Source of all values: a machine-learned model estimating the named method's output, not calculations or measurements. Some random noise has been added.

Q: What is the estimated DFT-HSE06 total binding energy for a dopant-vacancy complex of composition N2BV in diamond-cubic Ge (Fd-3m) (remark: all defects neutral)? A: about 3.7 eV.
For the Zn3V complex in α-germanium after capturing a single H interstitial, the estimated DFT-HSE06 attachment energy (one extra neutral interstitial joining a neutral cluster, positive if bound) is 2.2 eV.
The estimated DFT-HSE06 data give the binding energy E$_{b}$ (energy released on pairing) for neutral defects for the $\mathrm{Ta_{Si}}$–$\mathrm{Re_{Si}}$ complex in zinc-blende Si$_{0.5}$Ge$_{0.5}$ (ordered alloy phase) as about 2.09 eV.
Evaluating the full dissociation energy (cost of separating the cluster into a vacancy and individual dopants, all neutral) for a monovacancy with one Se and two B substituted in its first shell in germanium with estimated DFT-HSE06 gives 2.62 eV.
The total association energy (energy released when the vacancy and all dopants come together, all species neutral) obtained with estimated DFT-HSE06 for a cluster of two As and one N substituted next to a vacancy in Si is about 6.0 eV.
For the Ptᵢ–Se(Si) complex in silicon-I, the estimated DFT-HSE06 binding energy (positive if they attract) (between neutral defects) is 1.1 eV.
Entry for diamond-cubic Ge containing the Al_i defect attached to the vacancy-centred B3V cluster: estimated DFT-HSE06 attachment energy (one extra neutral interstitial joining a neutral cluster, positive if bound) = 5.4 eV.
The pairing energy (energy cost of separating the pair) for neutral pair from neutral constituents obtained with estimated DFT-HSE06 for In on Ge's site next to interstitial Pt in zinc-blende SiGe (F-43m, an ordered alloy) is 1.4 eV.
The interstitial-to-cluster binding energy obtained with estimated DFT-HSE06 for the defect in Si-I made by adding the Au interstitial to a monovacancy with three Mg substituted in its first shell (remark: all defects neutral) is 4.0 eV.
Result for Mo on Si's site next to interstitial Fe in diamond cubic Si (Fd-3m), estimated DFT-HSE06 level, Eb (neutral pair from neutral constituents, energy released on pairing): about 1.9 eV.
The estimated DFT-HSE06 binding energy (positive if they attract) (between neutral defects) for a gold-on-germanium substitution neighboring the platinum interstitial in zinc-blende SiGe (ordered arrangement of the alloy atoms) is about 1.4 eV.
The total cluster binding energy obtained with estimated DFT-HSE06 for a vacancy whose nearest neighbours include three Se and one As in diamond-cubic Ge (remark: all defects neutral) is 8.2 eV.
The E_bind (neutral defects, > 0 is attractive) for a Re atom occupying a Ge lattice site paired with an In atom occupying a Ge lattice site in zincblende Si₀.₅Ge₀.₅ (F4̄3m, cubic, ordered alloy structure), according to estimated DFT-HSE06, is 0.6 eV.
The value we adopt for the estimated DFT-HSE06 interstitial trapping energy of the vacancy-dopant cluster Se3V in Si with an interstitial Ti atom attached (remark: all defects neutral) is about 1.4 eV.
At the estimated DFT-HSE06 level, the binding energy for neutral pair from neutral constituents (> 0 is attractive) for substitutional S neighboring substitutional Br in Ge is about 2.03 eV.
When interstitial Al next to interstitial vanadium in diamond-cubic Ge (Fd-3m) is treated with estimated DFT-HSE06, the binding energy (positive if they attract) (between neutral defects) is 1.48 eV.
